Estimates for ideal, clean interfaces

CoAl(110) with an Ac(111) overlayer by surrogate r²SCAN+rVV10 → work of separation per unit area 2.7 J m-2
I4/mmm Ca4As2O(103) on F-43m CdTe(110) by surrogate r²SCAN+rVV10 → work of separation per unit area 0.8 J m-2
P-6m2 WC(11-20) on I41md NbP(001) by surrogate r²SCAN+rVV10 → work of separation per unit area 4.6 J m-2
CoAsS(010) with a MgAg(111) overlayer by surrogate r²SCAN+rVV10 (remark: this method failed a lab check: work of separation) → work of separation per unit area 1.5 J m-2
I4/mcm Ni2B(110) on C2/m CuNbO3(110) by surrogate r²SCAN+rVV10 (remark: this method failed a lab check: work of separation) → work of separation per unit area 1.7 J m-2
Bi₂GeO₅(110) with a CoAl(100) overlayer by surrogate r²SCAN+rVV10 (remark: this method failed a lab check: work of separation) → work of separation per unit area 2.8 J m-2
orthorhombic perovskite BaTiO₃(010) with a LaSn₃(110) overlayer by surrogate r²SCAN+rVV10 (remark: this method failed a lab check: work of separation) → work of separation per unit area 1.2 J m-2
LaZn(110) with a Ta₅N₆(0001) overlayer by surrogate r²SCAN+rVV10 → work of separation per unit area 2.5 J m-2
YH₂(111) with a TiGe₂(111) overlayer by surrogate r²SCAN+rVV10 → work of separation per unit area 1.8 J m-2
PbSe(100) with a Pd₁₃Te₃(100) overlayer by surrogate r²SCAN+rVV10 (remark: this method failed a lab check: work of separation) → work of separation per unit area 1.5 J m-2
DyCl₃(010) with an YSi(111) overlayer by surrogate r²SCAN+rVV10 (remark: this method failed a lab check: work of separation) → work of separation per unit area 0.7 J m-2
K₂HgO₂(110) with a MgCN₂(11-20) overlayer by surrogate r²SCAN+rVV10 → work of separation per unit area 0.7 J m-2
SrWO₄(001) with a Cu₃NbS₄(100) overlayer by surrogate r²SCAN+rVV10 → work of separation per unit area 0.7 J m-2
TmTl(110) with an Al(100) overlayer by surrogate r²SCAN+rVV10 → work of separation per unit area 1.9 J m-2
Co₂MnSi(211) with a LaPt₂(111) overlayer by surrogate r²SCAN+rVV10 → work of separation per unit area 3.1 J m-2
F-43m GaAs(111)B on R-3m Sr2NI(0001) by surrogate r²SCAN+rVV10 → work of separation per unit area 0.2 J m-2